Surrogate-model predictions

ML-HSE06 run on β-Ga2O3, Li_i interstitial beside a Li_i interstitial finished: binding energy (Fermi level at the conduction band's bottom) = -0.19 eV
ML-estimated HSE06 run on bixbyite Y2O3, F-on-O substitution paired with C on the O sublattice at nearest-neighbour distance finished: binding energy (positive if they attract) (C_O(+6) + F_O(+1) → C_O–F_O(+7)) = -1.65 eV
ML-estimated r2SCAN run on NiSi (Pnma), K_Si + V_Si complex, orthorhombic finished: migration barrier = 2.14 eV
ML-predicted r2SCAN run on ZnTe, Au atom at an interstitial site carrying total charge -1, zinc-blende finished: kinetic barrier to long-range diffusion = 0.76 eV
surrogate HSE06 run on ZB GaAs, first-neighbour pair formed by a single Sc atom replacing Ga and the Be_Ga substitutional defect finished: reaction energy gain for Be_Ga(-1) + Sc_Ga(0) → Be_Ga–Sc_Ga(-1) = 0.03 eV
surrogate HSE06 run on ferroelectric orthorhombic HfO2, B_Hf-C_i complex finished: binding energy (positive if they attract) (between neutral defects) = 4.78 eV
ML-HSE06 run on silicon, Ni substituting for Si paired with substitutional Sn on the Si sublattice (remark: shallow levels aren't counted) finished: E(+1/0) − E_VBM = 0.28 eV
ML-predicted HSE06 run on h-BN (P63/mmc), complex of the Mn interstitial and Ge on the B sublattice at nearest-neighbour separation finished: binding energy (positive if they attract) (Ge_B(-1) + Mn_i(-1) → Ge_B–Mn_i(-2)) = 1.07 eV
ML-HSE06 run on ZnO, interstitial P atoms in the -1 charge state, wurtzite finished: diffusion barrier = 1.19 eV
ML-predicted r2SCAN run on SiC, Ca_int in charge state +2, 4H finished: activation energy for migration = 2.22 eV
ML-predicted HSE06 run on Si2N2O (Cmc21), 1NN complex of the Y_Si substitutional defect with substitutional I on the N site (remark: shallow levels aren't counted) finished: +2/+1 level, VBM-referenced = 0.38 eV
ML-predicted HSE06 run on α-quartz SiO2, Li substituting for Si paired with an extra, interstitial Be atom (remark: shallow levels aren't counted) finished: transition level above valence band (+2/+1) = 0.22 eV
ML-estimated HSE06 run on hexagonal GaN, complex of a N interstitial and a Ni_i interstitial finished: binding energy (attraction positive) for N_i(0) + Ni_i(0) → N_i–Ni_i(0) = 0.95 eV
surrogate HSE06 run on θ-Al2O3 (C2/m), 1NN complex of one Y atom in place of a host Al atom with an extra H atom between lattice sites (remark: shallow levels aren't counted) finished: transition level below conduction band (+1/-1) = 2.31 eV
estimated HSE06 run on La2O3 (P-3m1), interstitial Co in the -1 charge state, hexagonal finished: long-range migration barrier = 0.95 eV
surrogate HSE06 run on MgO (Fm-3m), one As atom in place of a host O atom next to the K_Mg substitutional defect finished: binding energy of the pair in charge state 0 = 1.13 eV